trigonal Sb2Te(0001) on top of tetragonal Ba2TiSi2O8(100) by ML-r2SCAN+rVV10 => interfacial dipole energy 0.84 eV
trigonal SrMg2Sb2(0001) on top of trigonal ZnF2(10-10) by ML-r2SCAN+rVV10 => interfacial dipole energy -1.49 eV
P-4m2 AlGaAs2(100) [zincblende (110)] on F-43m AlP(110) by ML-r2SCAN+rVV10 => interfacial dipole energy 0.00 eV
tetragonal ZnF2(100) on top of orthorhombic MoO3(100) by ML-r2SCAN+rVV10 => interfacial dipole energy 0.50 eV